# A fitted model's guesses for materials that may not exist (not simulated directly)

We ran ML-r²SCAN+rVV10 with HSE06 band edges on Pbam Bi2Al4O9(100) on Pnma CaTiO3(100), fit 2 and found that its Ev(Bi2Al4O9) - Ev(CaTiO3) is 1.0 eV.

When a hexagonal Ti(0001) contact on orthorhombic GeS(100), coincidence cell 2 is calculated with ML-r²SCAN+rVV10 with HSE06 band edges (remark: this method failed a lab check), the electron barrier height is 0.6 eV.

We ran ML-HSE06+SOC on In0.125Ga0.875As/AlAs0.75Sb0.25 on GaAs(001) (remark: this method failed a lab check) and found that its Ec(AlAs0.75Sb0.25) - Ec(In0.125Ga0.875As) is 0.2 eV.

When Mn5Si3 in P1 is calculated with ML-DFT (PBEsol), the incompressibility is 221 GPa.

When LaNbSi5W4 in P3m1 is calculated with ML-DFT (r2SCAN), the incompressibility is 187 GPa.

We ran ML-r²SCAN+rVV10 on Mg8Zn3MnSe12 in P1 and found that its G is 19 GPa.

We ran ML-r²SCAN+rVV10 with HSE06 band edges on a cubic LiCl(100)/mullite-type Bi2Al4O9(010) junction and found that its Ev(LiCl) - Ev(Bi2Al4O9) is -0.5 eV.

When a tetragonal WO3(001)/tetragonal CuGaS2(101) junction, coincidence cell 2 is calculated with ML-r²SCAN+rVV10 with HSE06 band edges, the Ev(WO3) - Ev(CuGaS2) is -1.9 eV.